- amorphous Si79Ta21 oxide: an ML model of a learned potential density ρ 3.22 g/cm^3
- amorphous Si0.47La0.32Mg0.21O1.63: an ML model of a learned potential density ρ 4.02 g/cm^3
- amorphous As5S87Sb8: an ML model of a learned potential density ρ 2.48 g/cm^3
- amorphous Ta0.61Si0.22La0.17OxNy (N/(N+O) = 0.29): an ML model of a learned potential density ρ 6.09 g/cm^3
- amorphous Si0.96Sc0.04O1.98: an ML model of a learned potential density ρ 2.21 g/cm^3
- amorphous Ga34Si6Se60: an ML model of a learned potential density ρ 4.29 g/cm^3
- amorphous Si0.61Sc0.32Ti0.07OxNy (N/(N+O) = 0.06): an ML model of a learned potential density ρ 2.75 g/cm^3
- amorphous Ge9Sb19Se30Te42: an ML model of a learned potential density ρ 5.29 g/cm^3
- amorphous GaOxNy (N/(N+O) = 0.12): an ML model of a learned potential density ρ 4.32 g/cm^3
- amorphous Si0.8Se0.2: an ML model of a learned potential density ρ 3.42 g/cm^3
- amorphous Si0.48Sr0.29Ta0.23OxNy (N/(N+O) = 0.36): an ML model of a learned potential density ρ 4.66 g/cm^3
- amorphous Sb27Se7Si16Te50: an ML model of a learned potential density ρ 5.03 g/cm^3
- amorphous Ge15Ga11Te58Se16: an ML model of a learned potential density ρ 5.16 g/cm^3
- amorphous Sr48Sb26Al20La6 oxide: an ML model of a learned potential density ρ 4.32 g/cm^3
- amorphous Se28Te72: an ML model of a learned potential density ρ 5.49 g/cm^3
- amorphous S80Y20 oxynitride with 9% N: an ML model of a learned potential density ρ 3.27 g/cm^3